Bi₃TeS₆ [P1̄] by ML-hybrid DFT (HSE06) -> clamped-ion dielectric permittivity ε(∞) 10.9
CuIn₈(PF₆)₇F₆ [Immm] by ML-DFT (r2SCAN) -> clamped-ion dielectric permittivity ε(∞) 2.22
LaAl₃O₆ [C2/c] by ML-hybrid DFT (HSE06) -> clamped-ion dielectric permittivity ε(∞) 3.04
Ba3RaF8 [I4/mmm] by ML-hybrid DFT (HSE06) -> clamped-ion dielectric permittivity ε(∞) 2.20
Sr₃Se₂Te₂ [I2₁3] by ML-r2SCAN and r2SCAN+rVV10 -> clamped-ion dielectric permittivity ε(∞) 6.51
SrAg2NiF6 [P21/c] by ML-hybrid DFT (HSE06) -> clamped-ion dielectric permittivity ε(∞) 2.54
Tl2SeCl2F4 [I4/mmm] by ML-hybrid DFT (HSE06) -> clamped-ion dielectric permittivity ε(∞) 3.64
BaTi₄(PO₄)₆ [P1̄] by ML-hybrid DFT (HSE06) -> clamped-ion dielectric permittivity ε(∞) 3.20
SmF₃ (samarium(III) fluoride) [Fm3̄m] by ML-DFT (r2SCAN) -> optical dielectric constant calculated with r2SCAN 2.55
Ba₂SrMgTa₂O₉ [P3̄m1] by ML-r2SCAN+U and HSE06 -> clamped-ion dielectric permittivity ε(∞) 4.02
SrZn₂Bi₂ [P3̄m1] by ML-hybrid DFT (HSE06) -> clamped-ion dielectric permittivity ε(∞) 16.3
Ca3Mg3In2Fe2N8 [Ibam] by ML-DFT (r2SCAN) -> optical dielectric constant calculated with r2SCAN 7.03
FrAg3S2 [P-3m1] by ML-r2SCAN and r2SCAN+rVV10 -> clamped-ion dielectric permittivity ε(∞) 4.77
Mo₃As₄W₃C₃₀O₃₀ [P1̄] by ML-r2SCAN and r2SCAN+rVV10 -> clamped-ion dielectric permittivity ε(∞) 3.44
GaO(NO₃) [Pcca] by ML-hybrid DFT (HSE06) -> clamped-ion dielectric permittivity ε(∞) 2.77
Ga₂Mo₃O₁₂ (gallium molybdate) [I4mm] by ML-hybrid DFT (HSE06) -> clamped-ion dielectric permittivity ε(∞) 3.00